Wherever a method is named below, the value is a machine-learned estimate of what it would give, not a calculation or measurement. Some random noise has been added.

With the ML-predicted r2SCAN functional, the segregation energy per atom (most stable interface position minus a position inside the semiconductor) for substitutional In at the interface of PtGe2 on Si(001) (remark: an idealized interface) works out to about -1.02 eV.
The pair binding strength (energy by which the neutral pair lies below its separate neutral constituents) that ML-predicted HSE06 assigns to the Au interstitial in the first coordination shell of the As-on-O substitution in crystalline InGaZnO4, with Ga and Zn ordered in rows is 0.80 eV.
This section concerns the Ni interstitial in the interfacial region of amorphous SiO1.22N0.52/SiGe(001) (remark: an idealized interface; a learned potential made the glass), whose bulk-to-interface transfer energy (dopant energy at the best interface site minus that in the semiconductor) in ML-predicted r2SCAN is -0.8 eV.
The table lists the ML-predicted HSE06 defect-defect binding energy for the first-neighbour pair formed by substitutional In on the Ge site and substitutional O on the Si site in SiGe, ordered as zinc blende (the real alloy is random) (remark: all defects neutral) as about 2.0 eV.
Question: For the Na_i defect held at a vacant site bordered by two Be in substitutional positions in Ge, what is the attachment energy (one extra neutral interstitial joining a neutral cluster, positive if bound) in ML-predicted HSE06? Answer: 2.7 eV.
As for the 1NN complex of one In atom in place of a host Zn atom with a single Al atom replacing Zn in ZnS (F-43m), the pair binding energy (energy of the isolated neutral defects minus that of the neutral pair) with ML-predicted HSE06 comes out at 0.5 eV.
Q: What is the ML-predicted r2SCAN energy of segregation (dopant at the optimal interface site minus dopant in the semiconductor) for one Zr atom in an interstitial position at the buried interface of Ta2C-covered Si(001) (remark: an idealized interface)? A: -2.5 eV.
Estimated binding energy (cost of moving the two defects far apart, all species neutral) for the C_N substitutional defect in the first coordination shell of Nb occupying one B site in BN (F-43m) (ML-predicted HSE06): about 4.4 eV.
